Surrogate-model predictions

| Crystal | Space group | Case | Theory | Remark | Result |
|---|---|---|---|---|---|
| garnet Y3Al5O12 | Ia-3d | Ta diffusing interstitially, charge state +3 | estimated HSE06 hybrid DFT | - | migration barrier 1.63 eV |
| ZnO | - | nearest-neighbor Te(O)–N(O) pair | surrogate HSE06 hybrid DFT | - | E_bind for N(O)^-1 + Te(O)^0 ⇌ (N(O)–Te(O))^-1 (positive = bound) 0.1 eV |
| alpha-quartz SiO2 | P3221 | Mg on Si's site next to interstitial Si | ML-estimated HSE06 hybrid DFT | - | E_bind for Fermi energy at mid-gap (positive = bound) 4.65 eV |
| Si | - | nearest-neighbor Ni(i)–S(Si) pair | ML-predicted HSE06 hybrid DFT | - | E_bind for neutral defects (positive = bound) 0.43 eV |
| GaN | - | nearest-neighbor Cu(i)–In(Ga) pair | ML-predicted HSE06 hybrid DFT | - | E_bind for neutral defects (positive = bound) 0.1 eV |
| GaAs | - | nearest-neighbor Ta(Ga)–Sb(Ga) pair | estimated HSE06 hybrid DFT | - | E_bind for Sb(Ga)^+2 + Ta(Ga)^+1 ⇌ (Sb(Ga)–Ta(Ga))^+3 (positive = bound) -0.49 eV |
| theta-Al2O3 | - | nearest-neighbor Na(i)–Hf(Al) pair | ML-predicted HSE06 hybrid DFT | - | E_bind for Hf(Al)^-1 + Na(i)^-1 ⇌ (Hf(Al)–Na(i))^-2 (positive = bound) 0.83 eV |
| cubic Cu2O | Pn-3m | nearest-neighbor Te(O)–S(O) pair | estimated HSE06 hybrid DFT | - | E_bind for S(O)^0 + Te(O)^0 ⇌ (S(O)–Te(O))^0 (positive = bound) 0.06 eV |
| 4H-SiC | P63mc | Si on C's site next to a vacancy of Si | estimated HSE06 hybrid DFT | - | E_bind for Si(C)^0 + V(Si)^-1 ⇌ (Si(C)–V(Si))^-1 (positive = bound) 2.44 eV |
| TaN | P-6m2 | Pt migration by the vacancy mechanism, WC-type, on N's site, paired with a vacancy of N | surrogate r2SCAN meta-GGA | - | migration barrier 5.01 eV |
| diamond (C) | - | nearest-neighbor V(C)–Au(C) pair | ML-predicted HSE06 hybrid DFT | - | E_bind for Fermi energy at the valence band edge (positive = bound) 6.93 eV |
| monoclinic HfZrO4 | Pc | nearest-neighbor Ti(Hf)–Ta(Hf) pair, ordered alloy phase | surrogate HSE06 hybrid DFT | - | E_bind for Ta(Hf)^-3 + Ti(Hf)^-1 ⇌ (Ta(Hf)–Ti(Hf))^-4 (positive = bound) -0.18 eV |
| Ge | - | nearest-neighbor Li(i)–S(Ge) pair | ML-HSE06 hybrid DFT | - | E_bind for S(Ge)^0 + Li(i)^+1 + 2 e⁻ ⇌ (S(Ge)–Li(i))^-1 (positive = bound) 0.65 eV |
| InP | - | H diffusing interstitially, charge state -1 | ML-estimated HSE06 hybrid DFT | - | migration barrier 1.15 eV |
| cubic ZnS | - | nearest-neighbor Si(Zn)–Nb(Zn) pair | ML-estimated HSE06 hybrid DFT | shallow levels aren't counted | (+2/+3) charge transition level above the VBM 1.66 eV |
| β-Si3N4 | - | nearest-neighbor Sn(Si)–Lu(Si) pair | ML-predicted HSE06 hybrid DFT | - | E_bind for neutral defects (positive = bound) 0.05 eV |
| rhombohedral LaAlO3 | R-3c | Sc on Al's site next to Sc on La's site | ML-HSE06 hybrid DFT | shallow levels aren't counted | (0/+1) charge transition level above the VBM 0.32 eV |
| orthorhombic HfO2 | Pca21 | nearest-neighbor Cr(i)–Y(Hf) pair | ML-estimated HSE06 hybrid DFT | shallow levels aren't counted | (-3/-2) charge transition level above the VBM 5.5 eV |
| AlN | - | nearest-neighbor W(Al)–Te(N) pair | surrogate HSE06 hybrid DFT | - | E_bind for Te(N)^+1 + W(Al)^0 ⇌ (Te(N)–W(Al))^+1 (positive = bound) 1.05 eV |
| molybdenite (MoS2) | P63/mmc | nearest-neighbor Re(Mo)–I(S) pair | ML-estimated HSE06 hybrid DFT | - | E_bind for I(S)^+1 + Re(Mo)^+1 ⇌ (I(S)–Re(Mo))^+2 (positive = bound) -0.6 eV |
| HfSiO4 | I41/amd | C on Hf's site next to La on Hf's site | ML-predicted HSE06 hybrid DFT | - | E_bind for C(Hf)^-2 + La(Hf)^-1 ⇌ (C(Hf)–La(Hf))^-3 (positive = bound) 0.02 eV |
| sinoite (Si2N2O) | - | nearest-neighbor Se(O)–In(Si) pair | ML-estimated HSE06 hybrid DFT | - | E_bind for In(Si)^-1 + Se(O)^0 ⇌ (In(Si)–Se(O))^-1 (positive = bound) 0.18 eV |
| zinc-blende SiGe | - | nearest-neighbor Sc(Ge)–F(Si) pair, ordered alloy phase | ML-estimated HSE06 hybrid DFT | shallow levels aren't counted | (0/+1) charge transition level above the VBM 0.42 eV |
| AlAs | - | nearest-neighbor Ni(i)–N(i) pair | ML-predicted HSE06 hybrid DFT | - | E_bind for N(i)^0 + Ni(i)^+1 ⇌ (N(i)–Ni(i))^+1 (positive = bound) 0.96 eV |